# Neural-network predictions for real and hypothetical materials

With ML-r2SCAN+rVV10 with HSE06 band edges, we obtain for MnTiO3(01-12) deposited on Ba2ZrS4(001) a valence offset (film less substrate) of -0.16 eV.
With ML-r2SCAN+rVV10 with HSE06 band edges, we obtain for BaAu2O4(100) deposited on hexagonal MoTe2(0001) a valence offset (film less substrate) of -1.46 eV.
With ML-r2SCAN+rVV10 with HSE06 band edges, we obtain for KBr(100) deposited on Ge4As2Te7(0001) a valence offset (film less substrate) of -2.23 eV.
Calculations on BiScO3(010) deposited on Cs2S(001) with ML-r2SCAN+rVV10 with HSE06 band edges yield a valence offset (film less substrate) of -1.64 eV.
With ML-r2SCAN+rVV10 with HSE06 band edges, we obtain for KNdS2(0001) deposited on NdAlO3(01-12), fit 3 (remark: 4f levels left out) a valence offset (film less substrate) of 1.15 eV.
Calculations on ZnTe(110) deposited on ZrS3(001) with ML-r2SCAN+rVV10 with HSE06 band edges yield a valence offset (film less substrate) of 1.26 eV.
With ML-r2SCAN+rVV10 with HSE06 band edges, we obtain for CaO(100) deposited on ThS2(100) a valence offset (film less substrate) of 0.92 eV.
Calculations on In4Sn3O12(01-1) deposited on Sr2NBr(10-14), fit 2 with ML-r2SCAN+rVV10 with HSE06 band edges yield a valence offset (film less substrate) of -2.39 eV.
Calculations on R-3m Ba3Nb2O8(0001) on Pmn21 Cu2ZnSiS4(010) with ML-r2SCAN+rVV10 with HSE06 band edges yield a valence offset (film less substrate) of -0.67 eV.
With ML-r2SCAN+rVV10 with HSE06 band edges, we obtain for LiOH(001) deposited on CaMg2N2(0001) a valence offset (film less substrate) of -3.82 eV.
With ML-r2SCAN+rVV10 with HSE06 band edges, we obtain for KCl(110) deposited on BaS3(101) a valence offset (film less substrate) of -2.56 eV.
Calculations on CuGaSe2(101) deposited on RuSe2(100) with ML-r2SCAN+rVV10 with HSE06 band edges yield a valence offset (film less substrate) of 0.47 eV.
Calculations on CaGeN2(110) deposited on SrS(100) with ML-r2SCAN+rVV10 with HSE06 band edges yield a valence offset (film less substrate) of 0.37 eV.
Calculations on Fd-3m C(100) on C2221 BaNb2O6(021) with ML-r2SCAN+rVV10 with HSE06 band edges yield a valence offset (film less substrate) of 2.30 eV.
Calculations on monoclinic BiVO4(11-1) deposited on YPO4(100) with ML-r2SCAN+rVV10 with HSE06 band edges yield a valence offset (film less substrate) of 1.13 eV.
With ML-r2SCAN+rVV10 with HSE06 band edges, we obtain for P63/mmc MoS2(0001) on P21 Te2O5(001) a valence offset (film less substrate) of 2.57 eV.
Calculations on V2O5(001) deposited on CuInSe2(101) with ML-r2SCAN+rVV10 with HSE06 band edges yield a valence offset (film less substrate) of -2.06 eV.
Calculations on CoF2(110) deposited on YNiBi(100) with ML-r2SCAN+rVV10 with HSE06 band edges yield a valence offset (film less substrate) of -3.09 eV.
With ML-r2SCAN+rVV10 with HSE06 band edges, we obtain for CaPtF6(01-12) deposited on cubic LaAlO3(110) a valence offset (film less substrate) of -1.71 eV.
Calculations on cubic BN(110) deposited on SrSi6N8(110) with ML-r2SCAN+rVV10 with HSE06 band edges yield a valence offset (film less substrate) of -0.52 eV.
Calculations on CaPdF6(01-12) deposited on hexagonal CdS(0001)A with ML-r2SCAN+rVV10 with HSE06 band edges yield a valence offset (film less substrate) of -3.12 eV.
Calculations on InS(010) deposited on RbTmO2(10-14), fit 3 with ML-r2SCAN+rVV10 with HSE06 band edges (remark: 4f levels left out) yield a valence offset (film less substrate) of 0.61 eV.
Calculations on AgLaOS(001) deposited on CdF2(111) with ML-r2SCAN+rVV10 with HSE06 band edges yield a valence offset (film less substrate) of 4.44 eV.
With ML-r2SCAN+rVV10 with HSE06 band edges, we obtain for cubic ZnS(111)A deposited on NiF2(101) a valence offset (film less substrate) of 1.94 eV.